amorphous Ti0.9Zr0.1S2 on top of Ge by ML-r²SCAN with hybrid band edges (remark: a learned potential made the glass; this method failed a lab check) -> electron barrier height 1.1 eV
Er2MgSe4 (Fd-3m), Li on Mg's site by ML-HSE (remark: further charges may be stable; 4f levels left out) -> transition level ε(0/−1) measured from the VBM 0.1 eV
orthorhombic Ca3SnSi2O9 (Pmn21) by ML-r²SCANh -> high-frequency relative permittivity 2.9
monoclinic Ca2CrVO7 (Cm) by ML-HSE -> estimated band gap 2.3 eV